Estimated by a model fitted to DFT

{"compound": "P4/nmm InBi(001) on Pnma TiSi(210)", "method": "ML-r2SCAN+rVV10", "work of separation [J/m^2]": 0.9}
{"compound": "LaCuOS(102) covered by BaMgF4(010)", "method": "ML-r2SCAN+rVV10", "work of separation [J/m^2]": 0.8}
{"compound": "Pnma FeB(210) on I-43d Y2C3(100)", "method": "ML-r2SCAN+rVV10", "work of separation [J/m^2]": 2.4}
{"compound": "Ba2PbO4(001) covered by Ta5B6(010)", "method": "ML-r2SCAN+rVV10", "remark": "this method failed a lab check: work of separation", "work of separation [J/m^2]": 1.5}
{"compound": "Fm-3m Cu(100) on P-3m1 MgBr2(0001)", "method": "ML-r2SCAN+rVV10", "remark": "this method failed a lab check: work of separation", "work of separation [J/m^2]": 0.3}
{"compound": "NiSb(10-11) covered by PdAs2(100)", "method": "ML-r2SCAN+rVV10", "work of separation [J/m^2]": 2}
{"compound": "Ir2Si(010) covered by Lu(0001)", "method": "ML-r2SCAN+rVV10", "work of separation [J/m^2]": 4.7}
{"compound": "Ti2C(100) covered by YPt3(100)", "method": "ML-r2SCAN+rVV10", "work of separation [J/m^2]": 4.1}